Values estimated by a neural network:

ML-r²SCAN predicts that CaAl₂O₄ [P-1] (remark: without LO-TO splitting) has a top optical phonon of 902 cm-1.
ML-HSE06 + SOC gives In0.125Al0.6875Ga0.1875N/In0.125Al0.3125Ga0.5625N on GaN(0001) (remark: this method failed a lab check) a hole barrier from the first layer into the second of -0.3 eV.
ML-HSE predicts that the (100) surface of TlCl₃ [Pnma] (from the bulk band edges) has an ionization energy of 9.0 eV.
ML-r2SCAN+rVV10 predicts that Li₇Zn₄GaN₆ [I-4m2] (remark: without LO-TO splitting) has a top optical phonon of 665 cm-1.
ML-r²SCAN gives In₀.₅₇Mg₀.₃₃W₀.₀₆Ga₀.₀₄O₁.₄₂₅ glass (remark: a learned potential made the glass) a static dielectric constant of 15.
ML-r2SCAN+rVV10 predicts that Mg₂Ga₂Te₅ [P-3m1] (at 300 kelvin) has an isotopically pure lattice thermal conductivity of 2.7 W/(m K).
ML-HSE gives Ta₃Hg₃As₂Se₃S₇ [P3m1] a predicted band gap of 0.0 eV.
ML-r2SCAN+rVV10 gives CaU₅ [P4/mmm] a shear modulus of 57 GPa.
ML-r2SCAN+rVV10 predicts that monolayer InSe on TiTe2 has a unrelaxed work of separation of 0.3 J/m².
an ML model of a dielectric-dependent hybrid + SOC predicts that the interface of β-(AlₓGa₁₋ₓ)₂O₃ (x = 0.75) with β-AlGaO₃, pseudomorphic on β-Al₁.₂₅Ga₀.₇₅O₃(−201) (remark: this method failed a lab check) has an electron barrier from the first layer into the second of -0.4 eV.
ML-r²SCAN predicts that NaBiO₂ [C2/c] (remark: without LO-TO splitting) has a top optical phonon of 501 cm-1.
ML-r²SCAN gives Ba₃BeAl₅GeN₉ [P222₁] a predicted band gap of 2.8 eV.
ML-r²SCAN predicts that Ag₄Ba₆Ca₂NF₁₇ [P4/mmm] has a shear modulus of 26 GPa.
an ML model of a dielectric-dependent hybrid + SOC gives KTa0.75Sb0.25O3/PbTiO3 on LaScO3(001) (remark: this method failed a lab check) a hole barrier from the first layer into the second of -1.3 eV.
ML-r²SCAN predicts that the (10-11) surface of CsBe₂ScF₈ [R-3] has an ionization energy of 9.0 eV.
ML-r2SCAN+D4 predicts that LiHo₂Zr₂CuS₄ [Cmcm] has a bulk modulus of 103 GPa.
ML-r²SCAN predicts that LiAgGe₂F₆ [Pa-3] has a bulk modulus of 21 GPa.
ML-r2SCAN+rVV10 predicts that LaBiRuO₅ [P2₁/c] has a bulk modulus of 100 GPa.
ML-r2SCAN+rVV10 predicts that TiN(001) on Pb-ended PbTiO3(100) (tetragonal perovskite structure) (remark: this method failed a lab check) has a work of separation of 0.8 J/m².
ML-r²SCAN predicts that Co2Hf6Ba [Fm-3m] has an energy of formation of 0.1 eV/atom.
ML-r²SCAN gives VPtGa [Cmmm] a predicted band gap of 0.0 eV.
ML-r²SCAN predicts that Rb₂CdSnSe₄ [I-42m] has an electronic permittivity by r2SCAN of 5.1.
ML-r2SCAN+U predicts that Li₂NiMn(PO₄)₂ [Pmc2₁] has a shear modulus of 53 GPa.
ML-r2SCAN+U predicts that BaFeAlO₄ [Imma] has a hole mass of 2.7 m_e.